Estimated by a model fitted to DFT

Compound, Space group, Case, Method, Remark, Result
rhombohedral LaAlO3, R-3c, Be on Al's site next to N on O's site, ML-estimated DFT-HSE06, shallow levels aren't counted, (6+/4+) CTL above the VBM 0.07 eV
monoclinic HfO2, P21/c, vacancy of Hf next to a vacancy of Hf, ML-predicted DFT-HSE06, shallow levels aren't counted, (0/2-) CTL above the VBM 1.73 eV